Estimates, from a fitted model

For each compound: ML-estimated band gap [eV]; ML-estimated volume modulus [GPa]
Rb<sub>2</sub>PbI<sub>6</sub> (Fm-3m, #225): 1.62 11.6
Sm<sub>1.4</sub>Nd<sub>0.6</sub>Hf<sub>2</sub>O<sub>7</sub>: 4.97 173
Al0.15ZnSi0.85N2: 4.36 204
Ga<sub>0.05</sub>B<sub>0.95</sub>: 1.87 198
Rb<sub>2</sub>AgBi(ICl<sub>2</sub>)<sub>2</sub>: 2.36 23.3
PbBr<sub>0.8</sub>Cl<sub>1.2</sub>: 4.07 30.9
SrZnTe<sub>2</sub>: 1.71 35.8
CsH<sub>6</sub>C<sub>2</sub>SeBr<sub>3</sub>: 3.31 8.8
Ag<sub>2</sub>CdSnSe<sub>4</sub>: 1.05 45.4
CsPr<sub>2</sub>Te<sub>4</sub>: 0.87 29.4
SmTaN2O: 1.99 209
Rb<sub>0.9</sub>Cs<sub>0.1</sub>NiCl<sub>3</sub>: 3.37 21.9
Er<sub>4</sub>Se<sub>3</sub>S<sub>4</sub>: 1.75 66
NaTb(IO<sub>3</sub>)<sub>4</sub>: 4.29 36.7
GeAsRu: 0.57 150
La0.97Gd0.03H2.9: 1.92 68